ML estimates for real and hypothetical materials (not first-principles results)

At the ML-r2SCAN level, Nb3Cr2In in Pmma shows an interband ε2 (1 eV) of 43.
According to ML-r2SCAN, rhombohedral Pd3Ga3Al6Y8Se4 in R-3m has an interband ε2 (1 eV) of 23.
According to ML-r2SCAN, monoclinic AlCa2Si in P21/m has an interband ε2 (1 eV) of 9.
At the ML-r2SCAN level, monoclinic Cu9ZnSc2Zr7Si42 in C2/m shows an interband ε2 (1 eV) of 33.